Provenance: each value below was estimated by a machine-learned model emulating the named method, and none was calculated or measured. Some random noise has been added.

Applied to Sc at an interstitial site at the plane of contact between PdGe (MnP type) and Si(001) (remark: an idealized interface), surrogate r2SCAN gives the bulk-to-interface transfer energy (dopant energy at the best interface site minus that in the semiconductor) as about -2.3 eV.
For the interstitial trapping energy for a dopant-vacancy complex of composition BeV in Ge with the Pt interstitial attached (remark: all defects neutral), the surrogate HSE06 value is about 4.1 eV.
Estimated binding energy for Mg at a site normally held by Zr next to Cd occupying one Zr site in monoclinic ZrO2 (remark: all defects neutral) (surrogate HSE06): about -1.02 eV.
Using surrogate r2SCAN, we find that the segregation energy (minimum dopant energy over interface sites minus its energy within the semiconductor) for Ga on the Si sublattice sitting between the PtGe (MnP type) film and the Si(001) surface (remark: an idealized interface) is about -1.1 eV.
We report the surrogate r2SCAN interface segregation energy for the Ti3Ga/Si(111) interface with the Co_i defect (remark: an idealized interface) as about -3.0 eV.
For the Cd-on-Ge substitution and Sr at a site normally held by Si in adjacent positions in the SiGe (F-43m) lattice, we find the surrogate HSE06 binding energy (cost of moving the two defects far apart, all species neutral) to be 1.6 eV.
The predicted best-site segregation energy for the Cu_i defect in the interfacial region of Pt/Si(001) (remark: an idealized interface), using surrogate r2SCAN, is about -1.5 eV.
The predicted pairing energy (isolated neutral defects minus neutral pair, positive if bound) for monolayer WS2 containing Sr on the W sublattice and a single Ni atom replacing W as nearest neighbours, using surrogate HSE06, is 1.0 eV.
